At the ML-r2SCAN meta-GGA level, ZrSi6Ag2Pt (I4/mmm, #139) shows a mean imaginary part of the interband dielectric function from 800 to 2500 nm of 38.